README: all listed values are machine-learned estimates of what the stated method would give and should not be cited as calculations or measurements. Some random noise has been added.

According to ML-estimated r2SCAN, the interfacial segregation energy (energy at the preferred interface site, taking the semiconductor interior as zero) for one P atom in place of a host Si atom at the boundary between Si(001) and a film of Hf5Ga3 (remark: an idealized interface) equals -1.5 eV.
Q: What is the ML-estimated r2SCAN dopant segregation energy (best interface site relative to the semiconductor interior, negative if the interface is preferred) for Te on a host lattice site located at the SiGe(110)/HfN (rock salt) boundary (remark: an idealized interface)? A: -2.8 eV.
ML-estimated r2SCAN | the Co_i defect at the interface that Si(110) forms with Be (hcp) (remark: an idealized interface) | segregation energy | -2.0 eV
The ML-estimated r2SCAN data give the interface segregation energy (referenced to the dopant inside the semiconductor, negative if the best interface site attracts it) for an interface between VGe2 (CrSi2 type) and SiGe(001) containing a single N interstitial (remark: an idealized interface) as about -2.4 eV.
For the segregation energy per atom (most stable interface position minus a position inside the semiconductor) of the B_i defect at the interface of Ir (fcc) on Ge(001) (remark: an idealized interface), ML-estimated r2SCAN yields about -2.43 eV.
With exchange and correlation described by ML-estimated r2SCAN, the interfacial segregation energy (energy at the preferred interface site, taking the semiconductor interior as zero) for substitutional Se at the interface of PtGe2 on Si(110) (remark: an idealized interface) is -2.58 eV.
ML-estimated r2SCAN predicts the interfacial segregation energy (energy at the preferred interface site, taking the semiconductor interior as zero) for the C_i defect at the Nb/Ge(001) interface (remark: an idealized interface) to be about -3.6 eV.
Question: For interstitial H in the interfacial region of ScSi/Ge(001) (remark: an idealized interface), what is the segregation energy (dopant energy at the best interface site minus that inside the semiconductor) in ML-estimated r2SCAN? Answer: -2.63 eV.
For reference, the ML-estimated r2SCAN segregation energy (final minus initial energy as the dopant leaves the semiconductor interior for the best interface site) for Cl at an interstitial site at the junction of amorphous Al0.6Nd0.4O1.5 and Si(001) (remark: an idealized interface; a learned potential made the glass) is -3.1 eV.
Going by ML-estimated r2SCAN, the best-site segregation energy (interface minus semiconductor interior) for one Sn atom in place of a host Ge atom placed at the Ti2Cu3-on-Ge(001) interface (remark: an idealized interface) should be -0.50 eV.
The ML-estimated r2SCAN result for the dopant segregation energy of substitutional N on the Si site at an interface site in the PdGe/Si(111) stack (remark: an idealized interface) is -1.3 eV.
Using ML-estimated r2SCAN, we find that the bulk-to-interface segregation energy for substitutional Be at the buried interface of Pt2Sn3-covered Si(110) (remark: an idealized interface) is about -1.57 eV.
Evaluating the dopant segregation energy for an interface between Zr2Si and Ge(111) containing the S_Ge substitutional defect (remark: an idealized interface) with ML-estimated r2SCAN gives -3.6 eV.
Density functional theory with ML-estimated r2SCAN puts the interfacial segregation energy for the Zr_i defect at the boundary between Si(110) and a film of HfN (rock salt) (remark: an idealized interface) at -1.3 eV.
For Sb substituting for Si at the interface of WB2 on Si(111) (remark: an idealized interface), ML-estimated r2SCAN gives the dopant segregation energy (best interface site relative to the semiconductor interior, negative if the interface is preferred) as -1.2 eV.
The ML-estimated r2SCAN functional places the segregation energy (dopant energy at the best interface site minus that inside the semiconductor) for the Ni/SiGe(110) interface with the Ru_i defect (remark: an idealized interface) at -2.61 eV.
Within ML-estimated r2SCAN, the segregation energy (energy change on moving the dopant from inside the semiconductor to its most stable interface site) for the Ge_Si substitutional defect at the plane of contact between Pt5Ga3 (relaxed from COD 1523253) and Si(001) (remark: an idealized interface) comes to 0.0 eV.
If you need the minimum segregation energy (interface minus semiconductor interior, at the most favourable site) for the Ru interstitial located at the Si(110)/PdSn4 boundary (remark: an idealized interface), ML-estimated r2SCAN gives -1.3 eV.
